Please note that all values here are machine-learned estimates of the indicated method's results, not actual calculations or measurements. Some random noise has been added.

For a layer of Ir(001) on a substrate of IrO2(110) (rutile structure) with a sheet density of 1.3e15 C atoms per cm² sandwiched between them (remark: not checked against measurements), we find the ML-r2SCAN relaxed separation work to be 2.3 J/m2.
Turning to Ca substituting for Si adjacent to Ru at an interstitial site in silicon, the ML-HSE06 complex binding energy (sum of the two neutral formation energies minus that of the neutral pair) amounts to about 2.4 eV.
For the 1NN complex of Ru at an interstitial site with Sb occupying one O site in anatase TiO2, ML-HSE06 gives the binding energy (drop in energy from two distant neutral defects to one neutral pair) as about 1.76 eV.
Result for Pt(111) on lithium metasilicate-type Li2SiO3(100) with 3.0 atoms/nm² of S where the two meet (remark: not checked against measurements), ML-r2SCAN level, relaxed separation work (lower of the values for leaving the impurity on the film or on the substrate): 0.1 J/m2.
In ML-r2SCAN+rVV10, the separation energy per unit area (after relaxation, impurity kept on the side that minimizes the energy) associated with Cu(001) on TiN(001) (rock salt structure) with Cl impurities at 5.0e14 cm⁻² trapped beneath the film (remark: this method has passed no lab check, and failed one on pairs that react) is 0.8 J/m².
The ML-r2SCAN functional places the interfacial segregation energy (energy at the preferred interface site, taking the semiconductor interior as zero) for an extra Ti atom between lattice sites at the Si(001) face beneath a layer of La5Si3 (relaxed from COD 1531377) (remark: an idealized interface) at -1.15 eV.
The ML-HSE06 result for the neutral-state binding energy of interstitial Au and O occupying one Ge site in adjacent positions in the SiGe, ordered as zinc blende (the real alloy is random) lattice is 2.6 eV.
ML-HSE06 pair binding energy (energy of the isolated neutral defects minus that of the neutral pair) for the 1NN complex of a single Au atom replacing Si with the Hf_Si substitutional defect in Si (Fd-3m): about 1.3 eV.
The relaxed work of separation for an interface holding 4.6 atoms/nm² of C between Os(0001) and monoclinic tungsten trioxide-type WO3(001) (remark: this method failed a lab check: a work of adhesion's change between two substrates), according to ML-r2SCAN+rVV10, is 0.8 J/m2.
ML-HSE06 puts the incremental interstitial binding energy for the vacancy-centred Se4V cluster in germanium with the Ni_i defect attached (remark: all defects neutral) at about 1.3 eV.
Note on the Pt_i defect placed at the amorphous B0.9Hf0.1O1.55-on-Si(001) interface (remark: an idealized interface; a learned potential made the glass): minimum segregation energy (interface minus semiconductor interior, at the most favourable site) with ML-r2SCAN is -0.6 eV.
Applied to the Pd(001)/YTaO4(010) (M′-fergusonite structure) interface with 0.21 ML of C (remark: this method failed a lab check: a work of adhesion's change between two substrates), ML-r2SCAN+rVV10 gives the relaxed work of separation (cost per unit area of detaching the film, with the impurity on the more favourable face) as about 0.89 J/m².
Checked the ML-r2SCAN relaxed work of separation (impurity left on the energetically preferred surface) for Co(0001)/BaO(001) (rock salt structure) with a sheet density of 1.2e15 Mg atoms per cm² between film and substrate (remark: not checked against measurements) and got 0.5 J/m2.
The value we adopt for the ML-r2SCAN relaxed interfacial work of separation of K(110) in contact with TiSi(001) (FeB structure) across an interface containing 6.4e14 atoms/cm² of H (remark: not checked against measurements) is 0.8 J/m².
Modelling the complex formed when one Ni atom in an interstitial position joins a dopant-vacancy complex of composition Mg4V in germanium with ML-HSE06, one finds that the neutral-interstitial binding energy is about 2.2 eV.
The neutral-pair binding energy (positive when the pair is more stable than its separate neutral parts) that ML-HSE06 assigns to Ti substituting for W as a nearest neighbour of the Nb-on-W substitution in monolayer WSe2 is 0.7 eV.
